Surrogate-model predictions

Crystal, Space group, System, Theory, Result
quartz-type germanium dioxide, -, tantalum-molybdenum pair (Ta(Ge)–Mo(Ge)), surrogate hybrid DFT (HSE06), E_b (positive if bound) for neutral pair from neutral constituents 0.57 eV
monoclinic zirconia, -, lutetium-arsenic pair (Lu(Zr)–As(Zr)), ML-estimated hybrid DFT (HSE06), E_b (positive if bound) for Fermi level in the middle of the gap 0.42 eV
beta-Ga2O3, C2/m, Na on Ga's site next to W on Ga's site, surrogate hybrid DFT (HSE06), E_b (positive if bound) for Na(Ga)[2-] + W(Ga)[+] → (Na(Ga)-W(Ga))[-] 0.99 eV
alpha-alumina, #167, chromium-yttrium pair (Cr(i)–Y(Al)), surrogate hybrid DFT (HSE06), E_b (positive if bound) for Y(Al)[0] + Cr(i)[-] + e⁻ → (Y(Al)-Cr(i))[2-] 0.7 eV
HfZrO4, Pc, "Sc on Hf's site next to Y on Zr's site, an ordered alloy", ML-predicted hybrid DFT (HSE06), E_b (positive if bound) for Sc(Hf)[+] + Y(Zr)[0] → (Sc(Hf)-Y(Zr))[+] 0.93 eV
hexagonal lanthanum oxide, #164, manganese-sodium pair (Mn(i)–Na(La)), ML-estimated hybrid DFT (HSE06), E_b (positive if bound) for Na(La)[2-] + Mn(i)[0] → (Na(La)-Mn(i))[2-] 0.39 eV
2H-WSe2, P63/mmc, Mn on W's site next to interstitial Li, estimated hybrid DFT (HSE06), E_b (positive if bound) for Fermi level in the middle of the gap 0.25 eV
orthorhombic Si2N2O (disilicon dinitride oxide), #36, iron-chlorine pair (Fe(i)–Cl(O)), ML-estimated hybrid DFT (HSE06), E_b (positive if bound) for Cl(O)[-] + Fe(i)[0] → (Cl(O)-Fe(i))[-] 0.59 eV
wurtzite AlN, P63mc, Fe on Al's site next to Hf on Al's site, estimated hybrid DFT (HSE06), E_b (positive if bound) for Fe(Al)[-] + Hf(Al)[-] → (Fe(Al)-Hf(Al))[2-] 0.57 eV
4H-silicon carbide, -, oxygen-arsenic pair (O(Si)–As(Si)), ML-hybrid DFT (HSE06), E_b (positive if bound) for neutral pair from neutral constituents 1.23 eV
GaN (gallium nitride), -, sodium-cadmium pair (Na(Ga)–Cd(Ga)), ML-predicted hybrid DFT (HSE06), E_b (positive if bound) for Cd(Ga)[0] + Na(Ga)[+] → (Cd(Ga)-Na(Ga))[+] 0.59 eV
sphalerite (zinc sulfide), -, chromium-chlorine pair (Cr(i)–Cl(S)), ML-predicted hybrid DFT (HSE06), E_b (positive if bound) for neutral pair from neutral constituents 0.9 eV
GaAs (gallium arsenide), -, tungsten-nitrogen pair (W(Ga)–N(As)), surrogate hybrid DFT (HSE06), E_b (positive if bound) for N(As)[0] + W(Ga)[2+] → (N(As)-W(Ga))[2+] 0.12 eV
bixbyite indium oxide, -, indium-fluorine pair (In(i)–F(O)), ML-estimated hybrid DFT (HSE06), E_b (positive if bound) for F(O)[+] + In(i)[+] + e⁻ → (F(O)-In(i))[+] -0.07 eV
HfSiO4, I41/amd, C on Hf's site next to P on Si's site, surrogate hybrid DFT (HSE06), E_b (positive if bound) for C(Hf)[2-] + P(Si)[+] → (C(Hf)-P(Si))[-] 1.51 eV
rutile TiO2, P42/mnm, In on Ti's site next to N on O's site, ML-predicted hybrid DFT (HSE06), E_b (positive if bound) for In(Ti)[-] + N(O)[-] → (In(Ti)-N(O))[2-] -0.13 eV
zinc-blende ZnSe, F-43m, Ag on Zn's site next to interstitial Mn, ML-estimated hybrid DFT (HSE06), E_b (positive if bound) for Ag(Zn)[-] + Mn(i)[2+] → (Ag(Zn)-Mn(i))[+] 1.13 eV
monoclinic InGaZnO4 (IGZO), #10, "yttrium-silicon pair (Y(Zn)–Si(Zn)), ordered mixed crystal", ML-estimated hybrid DFT (HSE06), E_b (positive if bound) for Si(Zn)[2+] + Y(Zn)[+] + 2 e⁻ → (Si(Zn)-Y(Zn))[+] -0.39 eV
2H-molybdenum disulfide, -, indium-silver pair (In(Mo)–Ag(Mo)), ML-hybrid DFT (HSE06), E_b (positive if bound) for neutral pair from neutral constituents 0.5 eV
cubic diamond (carbon), -, potassium-gallium pair (K(i)–Ga(C)), estimated hybrid DFT (HSE06), E_b (positive if bound) for neutral pair from neutral constituents 5.67 eV
antiferrodistortive strontium titanate, -, antimony-calcium pair (Sb(Ti)–Ca(Sr)), ML-hybrid DFT (HSE06), E_b (positive if bound) for neutral pair from neutral constituents -0.14 eV
α-quartz silica, -, vacancy-tin pair (V(O)–Sn(Si)), ML-predicted hybrid DFT (HSE06), E_b (positive if bound) for Sn(Si)[-] + V(O)[-] → (Sn(Si)-V(O))[2-] 2.14 eV
ZnO (zinc oxide), -, cadmium-carbon pair (Cd(Zn)–C(Zn)), ML-hybrid DFT (HSE06), E_b (positive if bound) for C(Zn)[0] + Cd(Zn)[0] → (C(Zn)-Cd(Zn))[0] 0.54 eV
Ge (germanium), -, platinum-aluminum pair (Pt(Ge)–Al(Ge)), ML-hybrid DFT (HSE06), E_b (positive if bound) for Al(Ge)[-] + Pt(Ge)[+] → (Al(Ge)-Pt(Ge))[0] 0.6 eV
bixbyite scandium oxide, -, vacancy-manganese pair (V(Sc)–Mn(Sc)), estimated hybrid DFT (HSE06), E_b (positive if bound) for Mn(Sc)[2-] + V(Sc)[3-] → (Mn(Sc)-V(Sc))[5-] -1.35 eV
baddeleyite-type hafnium oxide, -, lithium-iron pair (Li(i)–Fe(Hf)), ML-predicted hybrid DFT (HSE06), E_b (positive if bound) for Fe(Hf)[+] + Li(i)[+] → (Fe(Hf)-Li(i))[2+] 0.02 eV
cubic BN (boron nitride), #216, manganese-carbon pair (Mn(B)–C(N)), ML-hybrid DFT (HSE06), E_b (positive if bound) for neutral pair from neutral constituents 2.37 eV
β-silicon nitride, -, tin-gallium pair (Sn(Si)–Ga(N)), ML-hybrid DFT (HSE06), E_b (positive if bound) for Fermi level at the conduction band minimum -1.07 eV
Si (silicon), -, vanadium at an interstitial site paired with substitutional nitrogen, ML-estimated hybrid DFT (HSE06), E_b (positive if bound) for N(Si)[-] + vanadium(i)[+] → (N(Si)-vanadium(i))[0] 2.27 eV
cubic boron arsenide, #216, beryllium-tin pair (Be(i)–Sn(B)), estimated hybrid DFT (HSE06), E_b (positive if bound) for Sn(B)[+] + Be(i)[0] → (Sn(B)-Be(i))[+] 0.17 eV
zircon (ZrSiO4), -, tungsten-silver pair (W(Zr)–Ag(Zr)), surrogate hybrid DFT (HSE06), E_b (positive if bound) for Ag(Zr)[0] + W(Zr)[2+] → (Ag(Zr)-W(Zr))[2+] 0.2 eV
tungstenite (tungsten disulfide), #194, sodium-chlorine pair (Na(i)–Cl(i)), estimated hybrid DFT (HSE06), E_b (positive if bound) for Cl(i)[+] + Na(i)[+] → (Cl(i)-Na(i))[2+] -0.16 eV